These calculated values have been blurred a little, so none is exact

When Ar migration by the interstitial mechanism in WSe2 (P63/mmc) (bulk 2H, charge 0) is calculated with approximate r2SCAN meta-GGA (remark: r2SCAN's barrier changed by -0.32 eV from the smaller supercell to the larger, so it may not be converged in the cell's size), the migration energy for two-dimensional diffusion in the (0 0 1) plane is 1.55 eV.
We ran approximate r2SCAN meta-GGA on B migration by the interstitial mechanism in TiN (Fm-3m) (rock-salt) and found that its 3D migration energy barrier E_m is 0.83 eV.
When diffusion of interstitial Fe in 3C-silicon carbide (F-43m, #216) (doubly positive) is calculated with approximate r2SCAN meta-GGA (remark: At the highest saddle the closed shell isn't the lowest electronic state; If the spin changes on the way, to 4 unpaired electrons, the barrier in r2SCAN could be as low as 2.76 eV; If the spin changes on the way, to 4 unpaired electrons, the barrier in HSE06 could be as low as 2.55 eV; If the spin changes on the way, to 2 unpaired electrons, the barrier in r2SCAN in the smaller cell could be as low as 2.86 eV), the 3D migration energy barrier E_m is 2.89 eV.
When diffusion of interstitial Zr in zinc selenide (doubly positive, unpaired electrons: 2) is calculated with approximate HSE06 hybrid DFT (remark: The search reached its limit of time before it had tried every likely hop, so a lower path is likelier than usual; If the spin changes on the way, to 0 unpaired electrons, the barrier in r2SCAN could be as low as 0.74 eV; If the spin changes on the way, to 0 unpaired electrons, the barrier in HSE06 could be as low as 0.90 eV), the 3D migration energy barrier E_m is 1.24 eV.
We ran approximate r2SCAN meta-GGA on Cl migration by the interstitial mechanism in BeO (P63mc) (wurtzite, charge +1) and found that its migration energy for two-dimensional diffusion in the (0 0 1) plane is 1.88 eV.
When N-vacancy-assisted migration of N-site C in orthorhombic disilicon dinitride oxide (Cmc2_1, #36) (net charge 0) is calculated with approximate r2SCAN meta-GGA, the migration energy along [0 0 1] is 5.52 eV.
When diffusion of interstitial Co in α-quartz germania (P3_121, #152) (doubly positive, unpaired electrons: 3) is calculated with approximate HSE06 hybrid DFT, the migration energy along [0 0 1] is 0.43 eV.
We ran approximate r2SCAN meta-GGA on diffusion of interstitial C in gallium phosphide (doubly positive) and found that its 3D migration energy barrier E_m is 1.13 eV.
We ran approximate r2SCAN meta-GGA on diffusion of interstitial Cr in magnesium oxide (triply positive, unpaired electrons: 3) (remark: 1 of the search's elastic bands or relaxations gave no result, which could hide a lower path; In r2SCAN a form with the displaced host atom further from the guest, or the host further rearranged, lies up to 0.8 eV below the lowest compact form) and found that its 3D migration energy barrier E_m is 1.74 eV.
When diffusion of interstitial Pt in bixbyite scandia (Ia-3, #206) (net charge 0) is calculated with approximate r2SCAN meta-GGA, the 3D migration energy barrier E_m is 0.74 eV.
When diffusion of interstitial In in gallium nitride (triply positive) is calculated with approximate r2SCAN meta-GGA (remark: In r2SCAN a form with the displaced host atom further from the guest, or the host further rearranged, lies up to 0.3 eV below the lowest compact form), the migration energy for two-dimensional diffusion in the (0 0 1) plane is 1.2 eV.
We ran approximate r2SCAN meta-GGA on diffusion of interstitial Ti in orthorhombic yttrium fluoride (Pnma, #62) (doubly positive, unpaired electrons: 2) and found that its migration energy along [0 1 0] is 1.25 eV.
We ran approximate r2SCAN meta-GGA on Br migration by the interstitial mechanism in MoS2 (P63/mmc) (bulk 2H, charge +1) (remark: The test that the top is a first-order saddle didn't settle) and found that its migration energy for two-dimensional diffusion in the (0 0 1) plane is 0.08 eV.
We ran approximate r2SCAN meta-GGA on Zn-vacancy-assisted migration of Zn-site Na in zinc telluride (triply negative) (remark: The guest and the vacancy have formal charges of one sign, so they may repel, and be kept together only by the definition; In r2SCAN a form with the empty site further from the guest, or the host further rearranged, lies up to 0.2 eV below the lowest compact form) and found that its 3D migration energy barrier E_m is 1.28 eV.
When diffusion of interstitial H in aluminum nitride (singly positive) is calculated with approximate r2SCAN meta-GGA, the migration energy for two-dimensional diffusion in the (0 0 1) plane is 0.68 eV.
When diffusion of interstitial Ar in hexagonal lanthana (P-3m1, #164) (net charge 0) is calculated with approximate r2SCAN meta-GGA, the migration energy for two-dimensional diffusion in the (0 0 1) plane is 0.95 eV.